{"formula": "ScRbS2", "sg": "No. 166", "case": "Rb-on-Sc antisite (Rb_{Sc}), in the growth that favours it most", "xc": "ML-r2SCAN+rVV10 with HSE06 band edges", "remark": "further charges may be stable", "energy of defect formation with the Fermi level at the gap centre [eV]": 2.19}